Machine-learning estimates, not calculations

Os (0001)/Sr-terminated cubic perovskite-structured SrVO$_{3}$ (001) interface / surrogate r2SCAN+rVV10 (remark: this method has passed no lab check, and failed one on pairs that react) / ideal work of separation: 1.25 J/m^2
Al (001)/fluorite-structured NiSi$_{2}$ (110) interface / surrogate r2SCAN+rVV10 (remark: this method has passed no lab check, and failed one on pairs that react) / ideal work of separation: 2.09 J/m^2
AgGaTe$_{2}$ (101) deposited on Ar (111) / surrogate r2SCAN+rVV10 / ideal work of separation: 0.14 J/m^2
ScNi$_{2}$ (110) deposited on NbGe$_{2}$ (10$\bar{1}$0) / surrogate r2SCAN+rVV10 / ideal work of separation: 4.09 J/m^2
MnBi (10$\bar{1}$0) deposited on Ta$_{2}$N (11$\bar{2}$$\bar{1}$) / surrogate r2SCAN+rVV10 / ideal work of separation: 2.05 J/m^2
Fe (100) deposited on Au$_{2}$O$_{3}$ (110) / surrogate r2SCAN+rVV10 (remark: this method failed a lab check: work of separation) / ideal work of separation: 4.62 J/m^2
Nb$_{3}$Sn (110) deposited on PdS$_{2}$ (001) / surrogate r2SCAN+rVV10 (remark: this method failed a lab check: work of separation) / ideal work of separation: 3.79 J/m^2
C2/m Ni3Sn4(001) on Cmcm CaAg(010) / surrogate r2SCAN+rVV10 / ideal work of separation: 1.61 J/m^2